| crystal | symmetry | system | functional | remark | result |
|---|---|---|---|---|---|
| Fm-3m RbCl(100) on P-421m AgYTe2(100), fit 2 | - | - | ML-r2SCAN+rVV10 with HSE06 band edges | - | hole barrier from RbCl into AgYTe₂ -1.29 eV |
| TaN on SiGe(110) | - | - | ML-r2SCAN with HSE06 band edges | this method failed a lab check | n-type Schottky barrier 0.77 eV |
| GaW–amorphous SiO₂ interface | - | - | ML-r2SCAN meta-GGA | a learned potential made the glass; this method failed a lab check | WF_eff 4.32 eV |
| (100)-oriented CuInLa₂Se₅ surface | Pnma, no. 62 | - | ML-RPBE | - | adsorption energy of atomic oxygen at the GGA-RPBE level 0.91 eV |
| NbYP | Pnma | (210) surface | ML-r2SCAN meta-GGA | - | work function 3.52 eV |
| Al₁₂Ge₃Nb₄Ru₄Si₉ | I4/mcm, no. 140 | - | ML-r2SCAN meta-GGA | - | plasma frequency 1.96 eV |
| elemental bismuth | R3̄m, no. 166 | Ca at infinite dilution | ML-r2SCAN+rVV10 | - | enthalpy of solution from the pure element -0.98 eV |
| (210)-oriented CdMg₂Se₃ surface | P4₂/mnm, no. 136 | - | ML-r2SCAN+rVV10 | - | ionization potential 6.21 eV |
| P₄S₁₄SrTl₂ | P1̄, no. 2 | - | ML-r2SCAN+U | - | predicted VBM–CBM gap 2.10 eV |
| Li3Ge | P63/mcm | - | ML-r2SCAN meta-GGA | - | predicted VBM–CBM gap 0.00 eV |
| rhombohedral MoS₂ (0001)/Gd₂O₃ (110) heterojunction | - | - | ML-r2SCAN+rVV10 with HSE06 band edges | 4f levels left out | hole barrier from MoS₂ into Gd₂O₃ 0.47 eV |
| AgMg (110)–TaC (110) interface | - | - | ML-r2SCAN+rVV10 | this method failed a lab check | interface separation energy 2.91 J m⁻² |